Task: estimate the ML-r2SCAN+rVV10 with HSE06 band edges result for Pnma CaZrO3(010) on P-4m2 InGaP2(100) [zincblende (110)].
Answer: valence offset (film less substrate) -2.78 eV

Task: estimate the ML-r2SCAN+rVV10 result for RbGa₃Te₄ in P2/m.
Answer: shear modulus 11.5 GPa

Q: What does an ML model of a learned potential give for amorphous Sc44Al29Si21Mg6 oxide?
A: The density is 3.19 g/cm³.

Task: estimate the ML-r2SCAN+rVV10 with HSE06 band edges result for the cubic NiAl(110)/orthorhombic BaSiO₃(001) interface (remark: this method failed a lab check).
Answer: electron barrier 1.93 eV

Q: What does ML-r2SCAN+rVV10 give for AuSbSe2 in R-3m?
A: The shear modulus is 12.7 GPa.

Task: estimate the ML-r2SCAN with HSE06 band edges result for a Va_Se center in AgHg₂BSe₄ in I4̄2m (at the allowed chemical potentials that minimize its formation energy) (remark: further charges may be stable).
Answer: formation energy with Fermi level in mid gap 0.73 eV

Q: What does ML-r2SCAN+rVV10 give for a (101̄)-oriented surface of TaNbO₂I₄ in P1?
A: The surface energy is 0.18 J/m2.

Task: estimate the ML-r2SCAN+D3 result for amorphous Se₇₉Ga₁₁As₁₀ (remark: a learned potential made the glass).
Answer: estimated gap without tail states 1.39 eV